# Neural-network predictions for known or invented materials

crystal, symmetry, functional, result
tetragonal Ca4MgO5, I4, ML-r2SCAN shifted to the HSE06 gap, direct absorption at 589 nm 0 per μm
monoclinic Ba2HfSe4, P2_1/m, ML-HSE06, predicted least direct gap with spin-orbit coupling 3.0 eV